# Estimates from a network trained on simulations for known or invented materials (not calculations)

an ML model of a dielectric-dependent hybrid+SOC run on β-Al₀.₂₅In₀.₂₅Ga₁.₅O₃/β-Al₁.₂₅In₀.₅Ga₀.₂₅O₃ heterojunction, strained to β-Al₀.₂₅In₀.₂₅Ga₁.₅O₃ (010) (remark: this method failed a lab check) finished: conduction-band edge of β-Al₁.₂₅In₀.₅Ga₀.₂₅O₃ above that of β-Al₀.₂₅In₀.₂₅Ga₁.₅O₃ = 0.42 eV
an ML model of a dielectric-dependent hybrid+SOC run on LaScO₃/SrSnₓTi₁₋ₓO₃ (x = 0.25) heterojunction, strained to LaAlO₃ (001) (remark: this method failed a lab check) finished: conduction-band edge of SrSn₀.₂₅Ti₀.₇₅O₃ above that of LaScO₃ = -2.44 eV